Surrogate-model predictions

## BaMoO3 (100) (Pm-3m) grown on ScPd3 (110) (Pm-3m)
surrogate r2SCAN+rVV10 results
work of separation W_sep: 2.42 J m⁻²